# Values estimated by a neural network for possibly hypothetical materials (not calculations)

The (010) facet of K2FeBr4 in #65 (from the bulk band edges) was studied in ML-r2SCAN+U, where its ionisation energy equals 5.41 eV.

freieslebenite (AgPbSbS3) was studied in ML-HSE06, on the structure from r2SCAN+rVV10, where its electronic contribution to the relative permittivity at the HSE06 level equals 9.6.

N vacancy in FeCN2 in I-42d was studied in ML-r2SCAN with HSE06 band edges (remark: further charges may be stable), where its donor level (+1/0) above Ev equals 1.45 eV.

The (311) facet of LiAuS in #70 was studied in ML-r2SCAN, where its ionisation energy equals 5.24 eV.

Within ML-HSE06 + SOC, In0.25Ga0.75As0.6875Sb0.3125/In0.625Al0.375As0.875Sb0.125 on In0.125Al0.875Sb(001) (remark: this method failed a lab check) is found to have a hole barrier from In0.25Ga0.75As0.6875Sb0.3125 into In0.625Al0.375As0.875Sb0.125 of 0.36 eV.

The (130) facet of Ca2F5 in #72 was studied in ML-r2SCAN+rVV10, where its surface energy σ equals 0.60 J/m2.

Within ML-r2SCAN+rVV10, BiAuIn4Se8 in R3m is found to have a bare plasma frequency ωpl of 0.49 eV.

Within ML-r2SCAN+rVV10 with HSE06 band edges, Cmcm Sr3Sn2O7(100) on P-4m2 Ga2AsP(100) [zincblende (110)] is found to have a hole barrier from Sr3Sn2O7 into Ga2AsP of -2.66 eV.